Rough figures, taken from calculations and perturbed at random.

Our approximate HSE06 estimate of the association energy (positive if bound) for neutral defects for a complex of a zinc substitutional on aluminum and a silicon substitutional on aluminum (ZnAl–SiAl) in aluminum nitride is about 5.1 eV.
Here the VBO (Rb<sub>2</sub>O relative to ZnSiAs<sub>2</sub>) for the cubic Rb<sub>2</sub>O(111)/tetragonal ZnSiAs<sub>2</sub>(110) interface is given by approximate r²SCAN+rVV10 with HSE06 band edges as 0.3 eV.
System: Zn substituting for Ge or Si at the Si<sub>0.75</sub>Ge<sub>0.25</sub>/Si(110) heterointerface (1.19 × 10¹⁴ atoms per square centimeter) (remark: the alloy is an ordered stand-in); functional: approximate r2SCAN; solute energy relative to the main interface site (substituted for Ge, second atomic layer on the Si<sub>0.75</sub>Ge<sub>0.25</sub> side): about 0.05 eV.
The approximate r2SCAN result for the dopant energy at the interface relative to that in bulk Si<sub>0.5</sub>Ge<sub>0.5</sub> of an interstitial Na atom at the Si<sub>0.5</sub>Ge<sub>0.5</sub>-on-Ge(001) interface (0.78 × 10¹⁴ atoms per square centimeter) (remark: the alloy is an ordered stand-in) is about -0.1 eV.
